In place of calculations or measurements, all entries below give a machine-learned model's estimate of what the named method would yield. Some random noise has been added.

The entry for a single B atom replacing Si paired with a single Ag atom replacing Si at nearest-neighbour distance in SiGe (F-43m) records the surrogate HSE06 pair binding strength (energy by which the neutral pair lies below its separate neutral constituents) as about 0.3 eV.
[surrogate HSE06] The pair binding energy (energy of the isolated neutral defects minus that of the neutral pair) for the 1NN complex of substitutional C on the Si site with one Fe atom in an interstitial position in silicon is 0.6 eV.
In surrogate HSE06, the pair binding energy associated with a complex of substitutional Sn on the Si site and one Ru atom in place of a host Ge atom at nearest-neighbour separation in SiGe (F-43m) (remark: all defects neutral) is -0.1 eV.
The value we adopt for the surrogate HSE06 interstitial binding energy (relative to the existing neutral cluster and a distant neutral interstitial, positive if bound) of the defect in germanium made by adding an extra Nb atom between lattice sites to a cluster of four Ga substituted next to a vacancy is 2.3 eV.
For reference, the surrogate HSE06 capture energy (drop in energy on adding one neutral interstitial to the neutral cluster) for the complex formed when the Hf interstitial joins the N3V complex in germanium is about 4.42 eV.
